Machine-learning estimates, not calculations

When LaSn3(110) (Pm-3m) grown on TaSi2(10-10) (P6422) is calculated with ML-r²SCAN+rVV10, the work of separation W_sep is 2.5 J/m2.
When Ti3InN(110) (Pm-3m) grown on ScAl3(100) (Pm-3m) is calculated with ML-r²SCAN+rVV10, the work of separation W_sep is 3.2 J/m2.